Estimates, from a fitted model

# ML-estimated fundamental band gap [eV]; ML-estimated bulk modulus K [GPa]; ML-estimated melting point [K]; ML-estimated atomic volume [Å³]
Fd-3m La2Ti0.03Zr1.97S7 1.5 78 1770 22.7
I15K4RuTi2 0.9 11 640 39.5
BaLa2O5Sr 4.8 90 2201 17.64
Ge0.99As0.01S 1.6 36 908 20.7
CsSe4SmSn 2.0 20 1221 33.0
BiEuNdS3 0.9 53 1556 26.1
F2H3OSe2 3.1 14 315 13.73
Al3CuS5 3.0 80 1445 18.13
In2Se3Sn2Te2 0.9 31 909 29.5
Sc0.99Eu0.01PO4 7.1 170 1842 10.64
Rb2.75K0.25GaP2 1.5 21 939 33.0
GeSe4Zn2 2.1 45 1233 23.8
Rb6Tm2Zn9Si6S27 3.6 30 1266 24.1
Cs3Ga3S20Sn7 2.8 24 1117 27.1
Na0.4K0.6Ag2PS4 2.9 43 966 22.2
In0.95Al0.05As 0.52 60 1159 27.6